Learned estimates of DFT results (not first-principles results).

Compound  Symmetry  System  Method  Surface energy σ [J m⁻²]
As2TeO2 (101)  Cc  -  ML-r2SCAN+rVV10  0.28
MgCu4Fe  F-43m  (311) surface  ML-r2SCAN  1.57
Nb5Ga2Te (111)  I4/mcm  -  ML-r2SCAN  1.99
Li4CuMgGe2 (001)  P-4m2  -  ML-r2SCAN+rVV10  0.94
CdAtBr (11-20)  R3m  -  ML-r2SCAN+rVV10  0.24
ScIn3O3 (1-31)  P1  -  ML-r2SCAN  0.45
CuAuGe  Pmm2  (100) surface  ML-r2SCAN  0.75
PoSe2 (0001)  P-3m1  -  ML-r2SCAN+rVV10  0.13
Cs3(SeH)Se (10-1)  P2_1/c  -  ML-r2SCAN+rVV10  0.21
PtAu (101)  P4/mmm  -  ML-r2SCAN+rVV10  1.57
Li2H2P2O7·6H2O (11-1)  C2/c  -  ML-r2SCAN+rVV10  0.38
RbKBa4SbAsO2  Pmma  (001) surface  ML-r2SCAN  0.33